CuMnSe5Sn2 [Cmc21], paired Cu-on-Mn and Mn-on-Cu antisites, charge: 0; ML-r²SCAN; energy to exchange two nearby atoms: 0.21 eV